Crystal & Space group & Method & Predicted bandgap [eV] \\
\hline
Be3Zn3Bi4Pb2O14 & No. 12 & ML-GW (G₀W₀@r2SCAN) & 3.3 \\